Estimates, from a fitted model

Each compound, then its ML-estimated band-gap energy [eV]
O0.94S0.06: 3.5
AlMo4S7.92O0.08: 0.64
strontium copper phosphide Sr4Cu3P10: 1.2
ZnAg2GeS4: 2.5
strontium copper selenide SrCu2Se2: 2.0
Na2Mg2Ru0.95Os0.05H8: 3.1
P63mc Zn0.38V0.0009Se1.6191: 1.6
NaB0.8Al0.2C4O8: 4.1